# Output of a DFT surrogate for materials that may not exist

When melt-quenched amorphous Ta2O5–SiO2 (35.1 mol% Ta2O5, 64.9 mol% SiO2) is calculated with ML-r2SCAN+rVV10 (remark: a learned potential made the glass), the Young's modulus is 74 GPa. We ran ML-r2SCAN+rVV10 on amorphous Ge72Hf28 oxynitride with 41% N (remark: a learned potential made the glass) and found that its Young's modulus is 111 GPa. When a-Zr68Ga28Ni4 (at.%) is calculated with ML-r²SCAN (remark: a learned potential made the glass; the modulus is about 15% above a fully relaxed glass's), the Young's modulus is 90 GPa. We ran ML-r2SCAN+rVV10 on amorphous Hf80Ti13La7 oxide (remark: a learned potential made the glass) and found that its Young's modulus is 140 GPa.